Estimates, from a fitted model

pretty sure the ML-estimated modulus of rigidity of Ce3Lu2 is 13.7 GPa